ML-r2SCAN+rVV10 gives the Se2Sn (101) surface [No. 137] an ionization energy of 5.85 eV.
ML-r2SCAN+U gives the MnO3Zn2 (010) surface [No. 8] an ionization energy of 5.04 eV.